Machine-learning estimates (not calculations):

[ML-r2SCAN] CrTlP2S7 (C2): polaron binding energy E_pol (electron) = 85 meV
[ML-r2SCAN] ZrCaN2 (R-3m): polaron binding energy E_pol (electron) = 63 meV
[ML-r2SCAN] Ga3In4ScO12 (Pnma): polaron binding energy E_pol (electron) = 84 meV
[ML-r2SCAN] AcOCl (P4/nmm): polaron binding energy E_pol (electron) = 110 meV